Machine-learning estimates, not calculations

With ML-estimated r²SCAN+rVV10, we obtain for V(110) grown on PbClF(001) (remark: this method failed a lab check: work of separation) a work of separation of 1.45 J/m².
Calculations on CoPt(001) grown on Mo₅Si₃(100) with ML-estimated r²SCAN+rVV10 yield a work of separation of 4.87 J/m².
With ML-estimated r²SCAN+rVV10, we obtain for GeSe(100) grown on CdCN₂(112̄0) a work of separation of 0.45 J/m².
With ML-estimated r²SCAN+rVV10, we obtain for LiPb(112̄0) grown on LuNiSb(110) (remark: this method failed a lab check: work of separation) a work of separation of 1.45 J/m².
With ML-estimated r²SCAN+rVV10, we obtain for V₃Sn(111) grown on Os(0001) a work of separation of 5.65 J/m².
Calculations on Ti₃AlC₂(0001) grown on Ho(0001) with ML-estimated r²SCAN+rVV10 yield a work of separation of 3.16 J/m².
With ML-estimated r²SCAN+rVV10, we obtain for the orthorhombic perovskite-structured CaSnO₃(001)/Co(0001) interface (remark: this method failed a lab check: a work of adhesion's change between two substrates) a work of separation of 2.11 J/m².
Calculations on ScPdSb(100) grown on cubic BN(111)A with ML-estimated r²SCAN+rVV10 yield a work of separation of 2.08 J/m².
With ML-estimated r²SCAN+rVV10, we obtain for the calcium hexaboride-structured LaB₆(111)/Na(110) interface (remark: this method has passed no lab check, and failed one on pairs that react) a work of separation of 0.91 J/m².
With ML-estimated r²SCAN+rVV10, we obtain for Ge₂ON₂(110) grown on AlSb(110) a work of separation of 1.41 J/m².
With ML-estimated r²SCAN+rVV10, we obtain for InTe(111) grown on Bi₂Te₃(0001) (remark: this method failed a lab check: work of separation) a work of separation of 0.54 J/m².
Calculations on P21/c Pd7Se2(001) on P4/mmm MnIr(112) with ML-estimated r²SCAN+rVV10 yield a work of separation of 3.55 J/m².
Calculations on P6/mmm LaCu2(0001) on Fm-3m Ir(111) with ML-estimated r²SCAN+rVV10 yield a work of separation of 3.87 J/m².
Calculations on MnAl(201) grown on AgCuS(110) with ML-estimated r²SCAN+rVV10 (remark: this method failed a lab check: work of separation) yield a work of separation of 2.05 J/m².
Calculations on AgCl(100) grown on BaZnO₂(011̄2) with ML-estimated r²SCAN+rVV10 yield a work of separation of 0.87 J/m².
Calculations on P63/mmc Zn(0001) on Fm-3m SrTe(100) with ML-estimated r²SCAN+rVV10 (remark: this method failed a lab check: work of separation) yield a work of separation of 0.58 J/m².